These calculated values have been blurred a little, so none is exact.

The valence band offset of AlF3 with respect to Ge2ON2 obtained with approximate r2SCAN+rVV10 with HSE06 band edges for the rhombohedral AlF3(01-12)/orthorhombic Ge2ON2(010) heterojunction is -3.17 eV.
What does approximate r2SCAN+rVV10 with HSE06 band edges give for the valence band offset of ScN with respect to LiC of the cubic ScN(100)/orthorhombic LiC(101) heterojunction? about 2.47 eV.
For the trigonal Ba3MgNb2O9(11-20)/monoclinic HfS3(001) heterojunction, the valence band offset of Ba3MgNb2O9 with respect to HfS3 expected from approximate r2SCAN+rVV10 with HSE06 band edges is about -0.5 eV.
For reference, the approximate r2SCAN+rVV10 with HSE06 band edges valence band offset of CuBS2 with respect to MgTi2O5 for I-42d CuBS2(101) on Cmcm MgTi2O5(110) is about 2.74 eV.
The entry for Pnma GeS(100) on P21/c Bi2O3(010) records the approximate r2SCAN+rVV10 with HSE06 band edges valence band offset of GeS with respect to Bi2O3 as 1.84 eV.
Approximate r2SCAN+rVV10 with HSE06 band edges valence band offset of CaTe with respect to Cu2HgSiTe4 for Fm-3m CaTe(100) on I-42m Cu2HgSiTe4(001): about -0.2 eV.
In the case of the tetragonal AlInAs2(001) [zincblende (100)]/cubic GaP(100) heterojunction, the valence band offset of AlInAs2 with respect to GaP from approximate r2SCAN+rVV10 with HSE06 band edges is -0.77 eV.
For a system consisting of the rhombohedral RbLaS2(0001)/trigonal Si3N4(10-10) heterojunction, the approximate r2SCAN+rVV10 with HSE06 band edges valence band offset of RbLaS2 with respect to Si3N4 is about -0.9 eV.
The entry for the hexagonal Si3N4(11-20)/tetragonal BaMoO4(101) heterojunction records the approximate r2SCAN+rVV10 with HSE06 band edges valence band offset of Si3N4 with respect to BaMoO4 as about 3.25 eV.
Note on the tetragonal MgAs4(100)/cubic Gd2O3(110) heterojunction (remark: 4f levels left out): valence band offset of MgAs4 with respect to Gd2O3 with approximate r2SCAN+rVV10 with HSE06 band edges is 2.47 eV.
For the valence band offset of CaMnO3 with respect to HfZrO4 for the orthorhombic CaMnO3(010)/monoclinic HfZrO4(001) [ferroelectric hafnia (100)] heterojunction, the approximate r2SCAN+rVV10 with HSE06 band edges value is about 1.71 eV.
In the approximate r2SCAN+rVV10 with HSE06 band edges description of the rhombohedral Ca2PI(10-11)/cubic SiGe(110) heterojunction, the valence band offset of Ca2PI with respect to SiGe is -1.4 eV.
In approximate r2SCAN+rVV10 with HSE06 band edges, the valence band offset of KLaO2 with respect to La2SiO5 associated with the rhombohedral KLaO2(0001)/monoclinic La2SiO5(10-1) heterojunction is about 4.12 eV.
Approximate r2SCAN+rVV10 with HSE06 band edges valence band offset of CuGaSe2 with respect to GeTe for the tetragonal CuGaSe2(101)/cubic GeTe(110) heterojunction: about -1.1 eV.
Approximate r2SCAN+rVV10 with HSE06 band edges | the cubic SiC2N4(110)/tetragonal ZnGeP2(110) heterojunction | valence band offset of SiC2N4 with respect to ZnGeP2 | about -2.7 eV
